A fitted model's guesses for possibly hypothetical materials.

When ZrO₂ with a crystalline Ti₃TaC₄ overlayer, with 7 interfacial O atoms per nm² is calculated with ML-r²SCAN (remark: a learned potential made the glass; this method failed a lab check), the effective workfunction Φ_eff is 3.7 eV.
We ran ML-r²SCAN+rVV10 on monolayer ZrNCl contacted by Cu₃Au(111) and found that its unrelaxed work of separation W_sep is 0.3 J m-2.
When the β-(In₀.₁₂₅Ga₀.₈₇₅)₂O₃/β-AlIn₀.₅Ga₀.₅O₃ heterojunction, strained to β-Al₀.₅Ga₁.₅O₃ (001) is calculated with an ML model of a dielectric-dependent hybrid + spin-orbit coupling (remark: this method failed a lab check), the valence-band offset (β-In₀.₂₅Ga₁.₇₅O₃ minus β-AlIn₀.₅Ga₀.₅O₃) is 0.0 eV.
We ran ML-r²SCAN on Al₂O₃ with a crystalline Mo₃WN₄ overlayer (remark: a learned potential made the glass; this method failed a lab check) and found that its effective workfunction Φ_eff is 4.3 eV.
When TaV2 on AlGaAs2(001) is calculated with ML-r²SCAN with HSE06 band edges (remark: this method failed a lab check), the Schottky barrier height for electrons is 1.0 eV.
When the (0001) surface of Hf2SiC [P63/mmc] is calculated with ML-r²SCAN, the energy of hydrogen adsorption with the regularized-restored SCAN (r²SCAN) functional is -1.6 eV.
When niobium replacing strontium (Nb_Sr) in rhombohedral Ba₆SrZr(BO₃)₆ [#148] (in the growth regime where the defect forms most readily) is calculated with ML-r²SCAN with HSE06 band edges (remark: further charges may be stable), the formation energy for E_F in the middle of the band gap is 0.4 eV.
We ran ML-r²SCAN+rVV10 on monolayer arsenene contacted by TaN(110) and found that its unrelaxed work of separation W_sep is 3.1 J m-2.